Neural-network predictions for possibly hypothetical materials

Crystal, Theory, Remark, Static dielectric constant
a-(SiO2)0.851(Al2O3)0.149, ML-r²SCAN, a learned potential made the glass, 4.46
a-(Nb2O5)0.587(TiO2)0.413, ML-r²SCAN, a learned potential made the glass, 26.2
a-(In2O3)0.523(GeO2)0.375(Al2O3)0.039(SnO2)0.062, ML-r²SCAN, a learned potential made the glass, 14.0
amorphous Si61Co16H17O6 at 2.481 g/cm³, ML-r²SCAN, a learned potential made the glass, 16.7
a-(Al2O3)0.44(B2O3)0.37(P2O5)0.19, ML-r²SCAN, a learned potential made the glass, 4.97
a-Zr16Te47S37, ML-r²SCAN, a learned potential made the glass, 24.2
amorphous Si70N20O10 at 2.502 g/cm³, ML-r²SCAN, a learned potential made the glass, 14.0
amorphous Te45Sn30Ga25 oxide, ML-r²SCAN, a learned potential made the glass, 14.9